Neural-network predictions for materials that may not exist.

Ga2Mo3TcSi2 [P3m1] by ML-r2SCAN meta-GGA => energy of cohesion 5.00 eV/atom
ScGd3O [Pm-3m] by ML-r2SCAN meta-GGA => average speed of sound 2.45 km s⁻¹
YMgSi2 [Fm-3m] by ML-r2SCAN meta-GGA => v_l 6.18 km s⁻¹
ordered NiS0.25Se0.75 [P-43m] by ML-HSE06 hybrid DFT => Δn 0.024